Estimated by a model fitted to DFT

1. Ta2GaC(0001) grown on RbLuSe2(0001): ML-estimated r²SCAN+rVV10 (remark: this method failed a lab check: work of separation) ideal work of separation (W_sep) 0.46 J m-2
2. NiSi(011) grown on Lu(10-11): ML-estimated r²SCAN+rVV10 ideal work of separation (W_sep) 3.65 J m-2
3. Nb(110) grown on Ni2Si(100): ML-estimated r²SCAN+rVV10 ideal work of separation (W_sep) 4.27 J m-2
4. Bi2O2S(110) grown on K2MgH4(001): ML-estimated r²SCAN+rVV10 ideal work of separation (W_sep) 0.46 J m-2
5. YMg(110) grown on TaC(100): ML-estimated r²SCAN+rVV10 ideal work of separation (W_sep) 2.62 J m-2
6. Cu(100) grown on HfB12(111): ML-estimated r²SCAN+rVV10 ideal work of separation (W_sep) 4.08 J m-2
7. P-3m1 BaMg2P2(0001) on F-43m AlP(111)A: ML-estimated r²SCAN+rVV10 ideal work of separation (W_sep) 1.33 J m-2
8. R-3m Bi2Se3(0001) on R-3m KYS2(0001): ML-estimated r²SCAN+rVV10 ideal work of separation (W_sep) 0.27 J m-2